| formula | symmetry | case | method | remark | result |
|---|---|---|---|---|---|
| Sr3Cr2Si4 | C2/m | - | ML-DFT (r2SCAN) | - | bulk modulus 56 GPa |
| BS2 | P21/c | Cl_{S} | ML-hybrid DFT (HSE06) | further charges may be stable | transition level above valence band (+1/0) 0.94 eV |
| distrontium silicide (001) with a copper aluminum diselenide (110) overlayer | - | - | ML-r²SCAN+rVV10 with HSE06 band edges | - | valence offset (film less substrate) -1.26 eV |
| PrGaO2(O2) | Cm | (010) surface, from the bulk band edges | ML-hybrid DFT (HSE06) | 4f levels left out | ionization energy 6.31 eV |
| Zr2Ti2Te4O3 | P21/c | - | ML-DFT (r2SCAN) | - | electronic permittivity 12.4 |
| CuNi7Si8 | P-1 | (-111) face | ML-RPBE | - | adsorption energy of H by RPBE -0.36 eV |
| Ba2Ac6N7 | R-3m | - | ML-DFT (r2SCAN) | - | estimated band gap 0.00 eV |
| a-As31Se43Si16Te10 | - | - | ML-r²SCAN+D3 | a learned potential made the glass | formation energy -0.13 eV/atom |
| MgMn2Sb2 | P-3m1 | neutral V_{Mg}, under magnesium-rich conditions | ML-r²SCAN+rVV10 | - | formation energy 1.18 eV |
| a-Al0.63Si0.23Hf0.14OxNy (N/(N+O) = 0.5) | - | - | ML-DFT (r2SCAN) | a learned potential made the glass | static dielectric constant 10.9 |
| Ag2SiTe2S | Cmc21 | (100) face | ML-r²SCAN+rVV10 | - | ionization energy 5.19 eV |
| crystalline Zr3TaAl4 on amorphous Al2O3 with 4.5 O/nm² between them | - | - | ML-DFT (r2SCAN) | a learned potential made the glass; this method failed a lab check | effective work function 3.72 eV |